| Compound | Space group | Case | Theory | Predicted surface bandgap E_g [eV] |
|---|---|---|---|---|
| BaIn2As2 | P2/m | (11-3) surface | ML-r2SCAN+rVV10 | 0.47 |